Calculated results with some random noise added

Calculations on a vacancy of C next to a vacancy of C in 4H-SiC (P63mc) with approximate HSE06 yield a binding energy (positive if they attract) (v_C(+1) + v_C(+2) → v_C–v_C(+3)) of -0.27 eV.
Calculations on manganese hopping between interstitial positions in corundum alumina (3+ charge state, unpaired electrons: 2) with approximate HSE06 (remark: If the spin changes on the way, to 4 unpaired electrons, the barrier in r2SCAN could be as low as 2.45 eV; In HSE06 the form with 4 unpaired electrons is 0.11 eV lower, and its own barrier is 2.27 eV) yield a migration barrier (in all three dimensions) of 3.93 eV.
With approximate HSE06, we obtain for the Cd_{Ga} defect in alpha-gallium nitride a transition level above valence band (0/-1) of -0.29 eV.
Calculations on the O_{i}–H_{i} pair in hafnium oxide (Pca21) with approximate HSE06 yield a transition level above valence band (+1/-1) of 2.16 eV.
Calculations on the Y_{Zr}–La_{Zr} pair in HZO (Pc) (alloy with ordered site occupancy) with approximate HSE06 (remark: the host may rearrange around La_Zr–Y_Zr(+1)) yield a transition level above valence band (+1/0) of 0.21 eV.
With approximate HSE06, we obtain for K migration by the interstitial mechanism in ZnSe (F-43m) (zinc-blende, charge +1) a migration barrier (in all three dimensions) of 0.8 eV.
With approximate HSE06, we obtain for the H_{i}–V_{O} pair in quartz-type germanium dioxide (remark: v_O–H_i(+3) may not be converged) a binding energy (positive if they attract) (v_O(+2) + H_i(+1) → v_O–H_i(+3)) of -0.53 eV.
With approximate HSE06, we obtain for the V_{Ga}–Zn_{Ga} pair in monoclinic gallium oxide (remark: Zn_Ga–v_Ga(-4) may not be converged; Zn_Ga–v_Ga can rearrange into a lower defect; v_Ga can rearrange into a lower defect) a binding energy (positive if they attract) (Zn_Ga(-1) + v_Ga(-3) → Zn_Ga–v_Ga(-4)) of -0.92 eV.
Calculations on Pt migration by the vacancy mechanism in Co (P63/mmc) (hcp, on Co's site, paired with a vacancy of Co) with approximate r²SCAN yield a migration barrier (in all three dimensions) of 0.76 eV.
With approximate HSE06, we obtain for the H_{i}–V_{Sb} pair in cubic gallium antimonide (remark: v_Sb–H_i can rearrange into a lower defect; v_Sb can rearrange into a lower defect) a binding energy (positive if they attract) (v_Sb(+1) + H_i(+1) → v_Sb–H_i(+2)) of 1.84 eV.
Calculations on Zr migration by the interstitial mechanism in TiO2 (P42/mnm) (rutile, charge +4) with approximate r²SCAN (remark: In r2SCAN a form with the displaced host atom further from the guest, or the host further rearranged, lies up to 0.5 eV below the lowest compact form) yield a migration barrier (along [0 0 1]) of 1.17 eV.
Calculations on B on Si's site next to interstitial F in α-quartz SiO2 (P3221) with approximate HSE06 (remark: B_Si–F_i(-2) is lower with its parts further apart; B_Si–F_i can rearrange into a lower defect) yield a transition level above valence band (-1/-2) of 4.21 eV.
Calculations on the Ge_{Al}–Ga_{Al} pair in wurtzite aluminum nitride with approximate HSE06 yield a binding energy (positive if they attract) (Ga_Al(0) + Ge_Al(-1) → Ga_Al–Ge_Al(-1)) of -0.14 eV.
With approximate HSE06, we obtain for lanthanum hopping between interstitial positions in zincblende aluminum arsenide (3+ charge state) (remark: In r2SCAN a form with the displaced host atom further from the guest, or the host further rearranged, lies up to 0.2 eV below the lowest compact form) a migration barrier (in all three dimensions) of 1.39 eV.
Calculations on the C_{N}–C_{B} pair in h-boron nitride (P63/mmc) with approximate HSE06 yield a binding energy (positive if they attract) (C_B(0) + C_N(-1) → C_B–C_N(-1)) of 0.99 eV.
With approximate HSE06, we obtain for chlorine hopping between interstitial positions in rhombohedral lanthanum aluminate (1+ charge state) a migration barrier (in all three dimensions) of 2.09 eV.